Estimates, from a fitted model

ML-estimated atomic volume [Å³]
LiUNi$_6$, 12.70
Na10UFe2O11, 12.96
RbNpTa$_2$O$_8$, 14.65
Pu$_2$S$_4$Cl$_2$O$_{11}$, 15.79
PuZn$_2$Au$_2$, 19.30
ThMnTe3, 29.4
Ru6UCs2Cl15O3, 23.9
Th$_2$TaBO$_8$, 12.88
ThFeSe$_3$ (Cmcm), 22.9
K$_2$ThSi$_3$O$_9$, 15.18
Ac$_2$Hg$_9$Se$_6$Br$_{12}$, 30.9
MgUSe3, 24.2
U$_{11}$In$_9$Pd$_4$, 23.9
SrUS$_2$O$_8$, 13.90
Li$_2$UW$_2$O$_{10}$, 13.71
KU$_2$O$_4$F$_5$, 16.35